monoclinic Al2Si2O7 (space group C2/m, monoclinic) was studied in ML-HSE06, where its high-frequency dielectric constant equals 2.80.